Predictions of a model fitted to DFT (not first-principles results)

tetragonal TlBC4N4 (thallium tetracyanoborate) [I41/a, #88] / ML-r²SCAN / average volume per atom: 18.4 Å³/atom
Y6Mg23Ru [Fm-3m] / ML-r²SCAN / average volume per atom: 24.3 Å³/atom
Ag3P2Se [P-3m1] / ML-r²SCAN+rVV10 / average volume per atom: 19.4 Å³/atom
rhombohedral MgZnSb [R-3m, #166] / ML-r²SCAN / average volume per atom: 23.5 Å³/atom